At the ML-DFT (r2SCAN) level, the (110) surface of SrCa12LaY3Ni4Ag3 (P4/mmm) shows an E_surf of 0.62 J/m^2. At the ML-DFT (r2SCAN) level, Au8Bi7LuO24 (Pm, monoclinic) shows a bulk elastic modulus of 77 GPa. According to ML-DFT (r2SCAN), AlGePt (F-43m, cubic) has a plasma energy of 7.19 eV. According to ML-r2SCAN+rVV10, the TaCoTe4 homobilayer (remark: this method failed a lab check) has a reversible work of separation per unit interface area of 0.357 J/m^2. According to ML-DFT (r2SCAN), the La–Ge antisite pair in Ge7La3 (Cmmm, orthorhombic) (charge: 0) has a swap energy ΔE_swap for two nearby atoms of 2.36 eV. According to ML-DFT (PBEsol), C6Pa2Ta3U (P63/mcm, hexagonal) has an intrinsic resistivity at 300 K of 52 μΩ-cm. At the ML-r2SCAN+rVV10 level, a film of Co (0001) on In2O3 (01−12) (corundum type) (remark: this method failed a lab check) shows an interfacial cleavage energy of 2.07 J/m^2. At the ML-r2SCAN+rVV10 level, the Al (110)/CdSiAs2 (110) interface (remark: this method failed a lab check) shows a work of separation (WoS) of 1.11 J/m^2. At the ML-r2SCAN+rVV10 level, Bi2Pb3Te6(115) surface (Fddd, orthorhombic) shows an E_surf of 0.35 J/m^2. According to ML-r2SCAN+rVV10 with HSE06 band edges, a Mo3Ga (110) contact on HfS2 (0001) (remark: this method failed a lab check) has a Schottky barrier to the conduction band of 0.23 eV. According to ML-hybrid DFT (HSE06), Ba3InRh (Pm, monoclinic) has an estimated Eg of 0.00 eV. According to ML-hybrid DFT (HSE06), CMgN2OZn (Ibam, orthorhombic) has an estimated Eg of 4.16 eV. According to ML-DFT (r2SCAN), AlMgSi3Sr2 (Cmcm, orthorhombic) has an estimated Eg of 0.00 eV. At the ML-r2SCAN+rVV10 level, BrH13O3Te9 (P21, monoclinic) shows an estimated Eg of 0.89 eV. At the ML-r2SCAN+rVV10 level, I4RbY(110) surface (C2/c, monoclinic) shows an IP of 6.04 eV. At the ML-DFT (r2SCAN) level, Y2MnCoSi2C (Cm) shows an estimated Eg of 0.00 eV. According to ML-DFT (r2SCAN), Ni3Si in contact with GaAs (001) has an interfacial energy per unit area (γ_int) of 1.31 J/m^2. According to ML-hybrid DFT (HSE06), a substitutional aluminum impurity at the silicon site (Al(Si)) in kesterite Ag2Se4SiZn (remark: further charges may be stable) has an E(0/−1) - E_VBM of 0.08 eV. According to ML-r2SCAN+rVV10 with HSE06 band edges, TiS3 monolayer in contact with TiC (100) (remark: this method failed a lab check) has a Schottky barrier to the conduction band of 0.24 eV. According to ML-r2SCAN+U and HSE06, O6S2Ti (P21/c, monoclinic) has an εs of 21.0. According to ML-DFT (r2SCAN), AlGa10Hf4Zn (P4mm, tetragonal) has an enthalpy of formation of -0.40 eV/atom. According to ML-DFT (r2SCAN), Ga15Ru18Sr5V3Zn3 (Pmmm, orthorhombic) has an estimated Eg of 0.00 eV. According to ML-DFT (r2SCAN), Ce3HfO8(102) surface (P4/mmm, tetragonal) has an IP of 6.51 eV. According to ML-hybrid DFT (HSE06), amorphous Ge–Te (51 at.% Ge and 49 at.% Te) (remark: a learned potential made the glass) has an estimated electronic gap not counting tail states of 1.26 eV.